Tm2AsO2 (I4/mmm) was studied in ML-DFT (r2SCAN) (remark: 4f levels left out), where its estimated energy gap equals 0.00 eV. Within ML-DFT (r2SCAN), Y5Pt2Sb (I4/mcm) is found to have a compression modulus of 72 GPa. Within ML-DFT (r2SCAN), BaMgAu2Ga (P4/mmm) is found to have a resistivity ρ at 300 K of 40.5 μΩ·cm. Within ML-r2SCAN+rVV10, two-layer TaOsSe4 (remark: this method failed a lab check) is found to have a work of separation of 0.356 J m-2.